A fitted model's guesses for known or invented materials

ML-r²SCAN+rVV10 with HSE06 band edges run on BaSnO3 (110) [Pm-3m]/InGaN2 (010) [Pmc2_1] [wurtzite (10-10)] stack finished: conduction band offset (BaSnO3 relative to InGaN2) = -0.97 eV